# Machine-learning estimates for possibly hypothetical materials

| formula | symmetry | case | theory | remark | result |
|---|---|---|---|---|---|
| Mg3Ni3Al2 | P4/mmm | - | ML-r²SCAN, quasi-harmonic to first order | - | α_V/3 at 300 K (r2SCAN) 16.1 10⁻⁶/K |
| 1L MoSSe (S side down) on an Al(111) electrode | - | - | ML-r²SCAN+rVV10 with HSE06 band edges | this method failed a lab check | Schottky barrier height for electrons 0.28 eV |
| crystalline ScYC2 on amorphous HfO2 with 4.5 O/nm² between them | - | - | ML-r2SCAN meta-GGA | a learned potential made the glass; this method failed a lab check | effective workfunction Φ_eff 3.42 eV |
| P63/mmc BN(0001) on P21/c Ba2Bi2O5(10-1) | - | - | ML-r²SCAN+rVV10 with HSE06 band edges | - | valence-band edge of BN above that of Ba2Bi2O5 -1.91 eV |
| HfSn on top of GaN(10-10) | - | - | ML-r2SCAN meta-GGA | - | interfacial energy -0.18 J m-2 |
| bilayer AuBr | - | - | ML-r²SCAN+rVV10 | this method failed a lab check | W_sep 0.255 J m-2 |
| hafnium metal | P63/mmc | dilute-limit Ga incorporation | ML-r2SCAN meta-GGA | - | ΔH_sol (elemental solute reference) -0.61 eV |
| Mg3Pd2Y3(001) slab | Cmcm | - | ML-r2SCAN meta-GGA | - | surface energy γ 0.97 J m-2 |
| Al0.1875Ga0.8125Sb/In0.5625Al0.3125Ga0.125As0.8125Sb0.1875 on InP(001) | - | - | ML-HSE06 with spin–orbit coupling | this method failed a lab check | valence-band edge of Al0.1875Ga0.8125Sb above that of In0.5625Al0.3125Ga0.125As0.8125Sb0.1875 0.67 eV |
| a-Si28.9Al11.3O29.9N29.9 | - | - | ML-r²SCAN with HSE06's shift | a learned potential made the glass; this method failed a lab check | estimated Tauc bandgap E_g 5.18 eV |
| Cs2KAlBi2(110) slab | Ibam | - | ML-r2SCAN meta-GGA | - | IP 2.01 eV |
| La3BiCu2O8 | P4mm | neutral La vacancy, La-rich | ML-r²SCAN+U | - | defect formation energy 10.89 eV |
| 2L-NbTe4I | - | - | ML-r²SCAN+rVV10 | this method failed a lab check | W_sep 0.284 J m-2 |
| Rh8Pt3 | R-3m | - | ML-r2SCAN meta-GGA | - | bulk elastic modulus 284 GPa |
| Cr(110)/Mo2B(101) stack | - | - | ML-r²SCAN+rVV10 | this method failed a lab check | ideal work of separation 4.58 J m-2 |
| amorphous Si62Sr38 oxide | - | - | ML-r2SCAN meta-GGA | a learned potential made the glass | formation energy per atom (ΔE_f) -3.09 eV atom⁻¹ |